Rough figures, taken from calculations and perturbed at random.

For the binding energy for C_O[0] + C_Si[0] → (C_O–C_Si)[0] (isolated defects minus complex) of the (C_Si–C_O) defect complex in alpha-quartz SiO₂ (P3₂21), approximate r2SCAN yields 2.27 eV.
Our approximate HSE06 estimate of the binding energy for p-type limit, E_F = E_v (isolated defects minus complex) for the (Si_C–P_C) defect complex in 4H-SiC (P6₃mc) is -0.19 eV.
Approximate HSE06 | the (As_Te–Ag_Cd) defect complex in CdTe | binding energy for n-type limit, E_F = E_c (isolated defects minus complex) | -0.67 eV
The approximate PBE0 number for the binding energy for O_F[1+] + Hᵢ[1+] → (O_F–Hᵢ)[2+] (isolated defects minus complex) of the (Hᵢ–O_F) defect complex in fluorite CaF₂ (remark: the host may rearrange around O_F(+1)) is -0.40 eV.
If you need the binding energy for N_O[3+] + Si_Hf[0] → (N_O–Si_Hf)[3+] (isolated defects minus complex) for the (Si_Hf–N_O) defect complex in monoclinic HfO₂ (P2₁/c) (remark: the host may rearrange around N_O(+3)), approximate r2SCAN gives about 2.4 eV.
When the (N_Ge–Al_Ge) defect complex in Ge is treated with approximate HSE06, the binding energy for Al_Ge[1−] + N_Ge[1−] → (Al_Ge–N_Ge)[2−] (isolated defects minus complex) is 0.89 eV.
In the approximate PBE0 description of the (Fᵢ–F_O) defect complex in bixbyite In₂O₃ (remark: F_i can rearrange into a lower defect), the binding energy for F_O[1+] + Fᵢ[0] → (F_O–Fᵢ)[1+] (isolated defects minus complex) is 0.44 eV.
For the (V_C–P_Si) defect complex in 4H-SiC (P6₃mc), the approximate HSE06 binding energy for E_F = E_v + E_g/2 (isolated defects minus complex) is 0.7 eV.
If approximate HSE06 is used for the (V_Ga–N_As) defect complex in GaAs (remark: v_Ga can rearrange into a lower defect), the resulting binding energy for p-type limit, E_F = E_v (isolated defects minus complex) is about 0.42 eV.
This section concerns the (Li_Ga–Li_Ga) defect complex in GaN, whose binding energy for Li_Ga[2−] + Li_Ga[1−] → (Li_Ga–Li_Ga)[3−] (isolated defects minus complex) in approximate HSE06 is about -0.1 eV.
In the approximate PBE0 description of the (Liᵢ–S_O) defect complex in alpha-quartz SiO₂ (remark: S_O–Li_i(+1) is lower with its parts further apart), the binding energy for S_O[0] + Liᵢ[1+] → (S_O–Liᵢ)[1+] (isolated defects minus complex) is -0.33 eV.
Our approximate HSE06 estimate of the binding energy for p-type limit, E_F = E_v (isolated defects minus complex) for the (Siᵢ–Te_Si) defect complex in Si (remark: the host may rearrange around Te_Si–Si_i(0)) is about -0.72 eV.
Estimated binding energy for B_Ge[1−] + P_Si[1+] → (B_Ge–P_Si)[0] (isolated defects minus complex) for the (P_Si–B_Ge) defect complex in zinc-blende Si₀.₅Ge₀.₅ (ordered alloy) (remark: P_Si(+1) can rearrange into a lower defect) (approximate r2SCAN): about 0.5 eV.
At the approximate r2SCAN level, the binding energy for N_O[4+] + Ti_Zr[0] → (N_O–Ti_Zr)[4+] (isolated defects minus complex) for the (Ti_Zr–N_O) defect complex in monoclinic ZrO₂ is 0.67 eV.
The predicted binding energy for C_O[2−] + W_Hf[1+] → (C_O–W_Hf)[1−] (isolated defects minus complex) for the (W_Hf–C_O) defect complex in ordered Hf₀.₅Zr₀.₅O₂ (Pc, ordered alloy), using approximate PBE0, is about 2.4 eV.
Estimated binding energy for N_C[1+] + Hᵢ[1−] → (N_C–Hᵢ)[0] (isolated defects minus complex) for N on C's site next to interstitial H in 4H-SiC (P63mc) (approximate HSE06): 1.1 eV.
For the (Sn_Ga–B_Ga) defect complex in GaN, we find the approximate HSE06 binding energy for E_F = E_v + E_g/2 (isolated defects minus complex) to be about 0.4 eV.
Here the binding energy for V_O[0] + V_O[0] → (V_O–V_O)[0] (isolated defects minus complex) for a vacancy of O next to a vacancy of O in Si2N2O (Cmc21) is given by approximate PBE0 as -0.03 eV.
